Predictions of a model fitted to DFT for possibly hypothetical materials (not simulated directly)

Crystal	Symmetry	System	Method	Remark	Result
Fe3Nb3Mg2	R32	-	ML-r²SCAN	-	G-modulus 52 GPa
CaGa7O12	Im-3	-	ML-r²SCAN	-	heat of formation -2.07 eV atom⁻¹
amorphous SiO₂/HfO₂ with a mixed-oxide dipole layer (50% Sr, 50% Y)	-	-	ML-r²SCAN	a learned potential made the glass; this method failed a lab check; the HfO2 is largely crystalline	shift in threshold voltage -0.839 V
Pd	I-43m	dilute Ni solute	ML-r²SCAN	-	enthalpy of dissolution of the solute from its elemental form 0.00 eV
interface between crystalline Ru₃Hf and a-Al₂O₃, with 2 O/nm² at the interface	-	-	ML-r²SCAN	a learned potential made the glass	work of adhesion Wad for rigid separation 2.87 J/m^2
cubic Ir	Fm3̄m, cubic	single tin impurity atom	ML-r²SCAN	-	enthalpy of dissolution of the solute from its elemental form 0.57 eV
trigonal Nb₁₆AlB₇Au₄S₄	P3m1, trigonal	-	ML-r²SCAN	-	intraband plasma frequency 2.35 eV
rhombohedral Be₁₀O₇N₂	R3m, rhombohedral	-	ML-r2SCANh	-	low-frequency dielectric constant 7.4
cubic NaScO₂	Fd3̄m, cubic	-	ML-HSEsol	-	low-frequency dielectric constant 15.0
germanium/Ge₀.₄₀₆₂₅Si₀.₅₉₃₇₅ heterostructure, coherently strained to (001)-oriented GaAs	-	-	ML-HSE06 + SOC	this method failed a lab check	ΔEv (first layer relative to the second layer) 0.40 eV
tetragonal HfPt₄Au₄(301)	I4/mmm, tetragonal	-	ML-RPBE	-	E_vac − EF 4.99 eV
monoclinic InTcO₂(OH)₂	P2/m, monoclinic	-	ML-r2SCAN+rVV10	-	bulk modulus K 122 GPa
titanium diselenide/monolayer tungsten diselenide contact	-	-	ML-r2SCAN+rVV10 with HSE06 band edges	this method failed a lab check	electron Schottky barrier 1.80 eV
C₀.₇₅N₀.₁₄H₀.₁₁ glass (density 2.346 g/cm³)	-	-	ML-r2SCAN+rVV10	a learned potential made the glass	formation energy 0.25 eV atom⁻¹
cubic Ca₃InN(111)	Pm3̄m, cubic	-	ML-r²SCAN	-	E_vac − EF 3.41 eV
titanium diboride/aluminum nitride (0001)	-	-	ML-r²SCAN	-	energy per unit interface area 2.52 J/m^2
tetragonal Zr₅Al₂TeSe₁₄(101)	P4̄2m, tetragonal	-	ML-r2SCAN+rVV10	-	E_vac − EF 5.19 eV
triclinic Co(OH)₂·H₂O	P1, triclinic	-	ML-r²SCAN	-	low-frequency dielectric constant 6.7
tetragonal La₅ZnSb₂	I4/mcm, tetragonal	-	ML-r²SCAN	-	estimated energy band gap 0.00 eV
Ti₂AlN(0001) (P6₃/mmc) on top of sodium fluoride (100) (Fm3̄m)	-	-	ML-r2SCAN+rVV10	this method failed a lab check	work of interfacial separation 0.47 J/m^2
monoclinic Y₃Cu₇Ga₄	C2/m, monoclinic	Cu–Ga exchange defect, charge: 0	ML-r²SCAN	-	swap energy ΔE_swap for two nearby atoms 0.13 eV
rhombohedral KMoF₇	R3, rhombohedral	-	ML-r²SCAN	-	high-frequency dielectric constant ε∞ 2.22
copper aluminum diselenide (101) (I4̄2d) on top of beryllium oxide (101̄0) (P6₃mc)	-	-	ML-r2SCAN+rVV10	this method failed a lab check	work of interfacial separation 0.50 J/m^2
triclinic BaCdP₂O₇	P1̄, triclinic	-	ML-r2SCAN+U and HSE06	-	low-frequency dielectric constant 9.2